Crystal & Method & Remark & ε$_s$ \\
\hline
glassy Ge-Se-Te (41 at.% Se and 18 at.% Te, balance Ge) & ML-r2SCAN & a learned potential made the glass & 16.8 \\
amorphous W83Ba17 oxide & ML-r2SCAN & a learned potential made the glass & 10.9 \\
amorphous Hf44Al31La25 oxide & ML-r2SCAN & a learned potential made the glass & 17.7 \\
glassy aluminum zirconium silicon oxide (Al$_{0.61}$Zr$_{0.34}$Si$_{0.05}$O$_{1.695}$) & ML-r2SCAN & a learned potential made the glass & 13.1 \\
amorphous B58Si42 oxide & ML-r2SCAN & a learned potential made the glass & 3.64 \\
glassy B-Al-Y-O (cation ratio B:Al:Y = 51:26:23) & ML-r2SCAN & a learned potential made the glass & 8.3 \\
amorphous La84N16 at 2.433 g/cm³ & ML-r2SCAN & a learned potential made the glass & 18.2 \\
glassy Hf-Zr-Ge-O (cation ratio Hf:Zr:Ge = 71:20:9) & ML-r2SCAN & a learned potential made the glass & 19.0 \\
glassy silicon boron yttrium oxide (Si$_{0.48}$B$_{0.44}$Y$_{0.08}$O$_{1.74}$) & ML-r2SCAN & a learned potential made the glass & 4.55 \\
glassy zinc lanthanum hafnium oxide (Zn$_{0.68}$La$_{0.22}$Hf$_{0.1}$O$_{1.21}$) & ML-r2SCAN & a learned potential made the glass & 17.2 \\
glassy SiLaON (37.3 at.% Si, 4.1 at.% La, 14.1 at.% O and 44.5 at.% N) & ML-r2SCAN & a learned potential made the glass & 9.8 \\
amorphous Bi59Ti34Al7 oxide & ML-r2SCAN & a learned potential made the glass & 27.2 \\
glassy gallium magnesium oxide (Ga$_{0.63}$Mg$_{0.37}$O$_{1.315}$) & ML-r2SCAN & a learned potential made the glass & 10.8 \\
glassy SiBLaON (21.4 at.% Si, 13.3 at.% B, 5.7 at.% La, 36.4 at.% O and 23.3 at.% N) & ML-r2SCAN & a learned potential made the glass & 8.2 \\
glassy SiAlON (29.9 at.% Si, 6.6 at.% Al, 51.5 at.% O and 12.1 at.% N) & ML-r2SCAN & a learned potential made the glass & 5.18 \\
glassy strontium magnesium silicon oxide (Sr$_{0.67}$Mg$_{0.18}$Si$_{0.15}$O$_{1.15}$) & ML-r2SCAN & a learned potential made the glass & 12.3 \\
melt-quenched amorphous Hf-Al (35 at.% Al, balance Hf, density 2.467 g/cm³) & ML-r2SCAN & a learned potential made the glass & 16.7 \\
glassy hafnium strontium barium silicon oxide (Hf$_{0.49}$Sr$_{0.24}$Ba$_{0.22}$Si$_{0.05}$O$_{1.54}$) & ML-r2SCAN & a learned potential made the glass & 14.8 \\
amorphous Hf46Y31Al13La10 oxide & ML-r2SCAN & a learned potential made the glass & 18.7 \\
glassy B-Nb-H (20 at.% Nb and 12 at.% H, balance B, density 1.640 g/cm³) & ML-r2SCAN & a learned potential made the glass & 13.5 \\
glassy SiZrON (29.2 at.% Si, 6.8 at.% Zr, 48 at.% O and 16 at.% N) & ML-r2SCAN & a learned potential made the glass & 7.11 \\
amorphous Sn66In21Ga13 oxide & ML-r2SCAN & a learned potential made the glass & 14.6 \\
glassy tellurium silicon titanium gallium oxide (Te$_{0.54}$Si$_{0.3}$Ti$_{0.11}$Ga$_{0.05}$O$_{1.975}$) & ML-r2SCAN & a learned potential made the glass & 13.5 \\
amorphous Co49Mg31Al20 oxide & ML-r2SCAN & a learned potential made the glass & 11.3 \\
glassy Al-N-H (38 at.% N and 23 at.% H, balance Al, density 2.062 g/cm³) & ML-r2SCAN & a learned potential made the glass & 6.73 \\
amorphous In74Zn18Al8 oxide & ML-r2SCAN & a learned potential made the glass & 15.2 \\
glassy Ta-Sn-O (cation ratio Ta:Sn = 78:22) & ML-r2SCAN & a learned potential made the glass & 17.4 \\
amorphous Al45Mg23Y16Si16 oxide & ML-r2SCAN & a learned potential made the glass & 9.5 \\
amorphous Al66Ti26Mg8 oxide & ML-r2SCAN & a learned potential made the glass & 12.7 \\
amorphous Zr31Ti25Hf24Ta20 oxide & ML-r2SCAN & a learned potential made the glass & 22.2 \\
amorphous K41Si33P26 oxide & ML-r2SCAN & a learned potential made the glass & 5.87 \\
glassy phosphorus silicon titanium oxide (P$_{0.5}$Si$_{0.32}$Ti$_{0.18}$O$_{2.25}$) & ML-r2SCAN & a learned potential made the glass & 6.34 \\